Machine-learning estimates, not calculations

| Compound | Theory | Remark | Work of separation [J/m²] |
|---|---|---|---|
| Pmmn Cu3Sn(100) on Pm-3m BaZrO3(110) | ML-r²SCAN+rVV10 | this method failed a lab check: work of separation | 0.74 |
| bcc Nb (110)/rhombohedral RbLuO₂ (101̄4) interface | ML-r²SCAN+rVV10 | this method failed a lab check: work of separation | 0.9 |
| rhombohedral SrSn₂As₂ (0001)/monoclinic InTaO₄ (010) interface | ML-r²SCAN+rVV10 | this method failed a lab check: work of separation | 0.54 |
| rhombohedral RbTmS₂ (0001)/rhombohedral TlErS₂ (0001) interface | ML-r²SCAN+rVV10 | - | 0.81 |
| bcc Ra (110)/orthorhombic TiSi (001) interface | ML-r²SCAN+rVV10 | - | 1.36 |
| interface between Al (001) and andalusite-structured Al₂SiO₅ (001) | ML-r²SCAN+rVV10 | this method failed a lab check: a work of adhesion's change between two substrates | 0.84 |
| hexagonal Ti (101̄1)/orthorhombic HfSi (210) interface | ML-r²SCAN+rVV10 | - | 3.64 |
| tetragonal Ta₅Si₃ (110)/hexagonal WN (0001) interface | ML-r²SCAN+rVV10 | - | 6.06 |
| tetragonal TaAs (001)/monoclinic Pt₅Se₄ (001) interface | ML-r²SCAN+rVV10 | - | 3.08 |
| interface between Ni (111) and La-terminated X1 oxyorthosilicate-structured La₂SiO₅ (010) | ML-r²SCAN+rVV10 | this method failed a lab check: a work of adhesion's change between two substrates | 1.28 |
| D03 Fe₃Al (111)/cubic GaAs (111)B interface | ML-r²SCAN+rVV10 | this method failed a lab check: work of separation | 2.77 |
| kagome CoSn (101̄0)/trigonal HfSe₂ (0001) interface | ML-r²SCAN+rVV10 | this method failed a lab check: work of separation | 0.86 |
| bcc Ta (100)/γ-AgI (100) interface | ML-r²SCAN+rVV10 | this method failed a lab check: work of separation | 1.8 |
| Pm-3m YMg(100) on Pm-3n Nb3Au(111) | ML-r²SCAN+rVV10 | - | 3.1 |
| orthorhombic InGaN₂ (100) [wurtzite (11-20)]/tetragonal CuAlS₂ (101) interface | ML-r²SCAN+rVV10 | - | 1.28 |
| hexagonal Hf₅Ge₃ (101̄0)/cubic LaRu₂ (100) interface | ML-r²SCAN+rVV10 | - | 3.68 |
| hexagonal Co (101̄1)/α-Pt₂Si (101) interface | ML-r²SCAN+rVV10 | - | 3.12 |
| Im-3m K(100) on P4/nmm NaMgAs(101) | ML-r²SCAN+rVV10 | this method failed a lab check: work of separation | 0.39 |
| trigonal Ta₂C (0001)/tetragonal VNi₃ (101) interface | ML-r²SCAN+rVV10 | - | 5.55 |
| P6/mmm LaZn5(11-21) on R-3m KPrTe2(10-14) | ML-r²SCAN+rVV10 | this method failed a lab check: work of separation | 0.94 |
| orthorhombic ZrPtGe (001)/cubic CeO₂ (111) interface | ML-r²SCAN+rVV10 | this method failed a lab check: work of separation | 2.15 |
| pyrochlore La₂Zr₂O₇ (110)/half-Heusler HoNiSb (110) interface | ML-r²SCAN+rVV10 | - | 0.92 |
| hexagonal Mg (101̄1)/orthorhombic Pd₂B (101) interface | ML-r²SCAN+rVV10 | - | 2.64 |
| hexagonal NbSi₂ (101̄0)/rhombohedral Pd₂₀Te₇ (011̄2) interface | ML-r²SCAN+rVV10 | - | 3.21 |
| tetragonal NbPd₃ (101)/tetragonal NbAs (001) interface | ML-r²SCAN+rVV10 | - | 5 |
| delafossite PtCoO₂ (0001)/cubic NbO (100) interface | ML-r²SCAN+rVV10 | - | 6.25 |
| tetragonal Ti₄O₅ (001)/tetragonal NbTe₄ (100) interface | ML-r²SCAN+rVV10 | - | 1.18 |
| zircon-type CaCrO₄ (100)/cubic CdSe (110) interface | ML-r²SCAN+rVV10 | - | 0.52 |
| orthorhombic CuTe (001)/hexagonal AlB₂ (0001) interface | ML-r²SCAN+rVV10 | - | 0.36 |
| I-42d CdSnP2(101) on C2/m AlNbO4(001) | ML-r²SCAN+rVV10 | - | 0.38 |
| RuAl(110) on Ta-ended Ta2N(10−11) (ε-Fe2N structure) | ML-r²SCAN+rVV10 | this method has passed no lab check, and failed one on pairs that react | 4.57 |
| L12 CuAu₃ (110)/cubic K₂O (111) interface | ML-r²SCAN+rVV10 | this method failed a lab check: work of separation | 0.93 |